Properties predicted by machine learning for known or invented materials:

ML-r²SCAN+U+rVV10 run on TiCr16BrO24 (Pmm2, no. 25), 300 K finished: median v_g of heat-carrying phonons = 3.71 km/s
ML-DFT (r2SCAN) run on CaSeO3 (Pnma, no. 62), 300 K finished: median v_g of heat-carrying phonons = 2.71 km/s
ML-r²SCAN+rVV10 run on RbOBr (Pmmn, no. 59), 300 K finished: median v_g of heat-carrying phonons = 1.64 km/s
ML-DFT (r2SCAN) run on SrBaSbF (P4/nmm, no. 129), 300 K finished: median v_g of heat-carrying phonons = 1.77 km/s
ML-r²SCAN+U run on CsVHP3O10 (C2/c), at 300 K finished: median v_g of heat-carrying phonons = 2.27 km/s
ML-r²SCAN+U run on AlMoO4 (P-43m, no. 215), 300 K finished: median v_g of heat-carrying phonons = 3.94 km/s
ML-DFT (r2SCAN) run on La2InAlO6 (C2/m), at 300 K finished: median v_g of heat-carrying phonons = 2.93 km/s
ML-DFT (r2SCAN) run on KY2CuS4 (Cmcm, no. 63), 300 K finished: median v_g of heat-carrying phonons = 2.57 km/s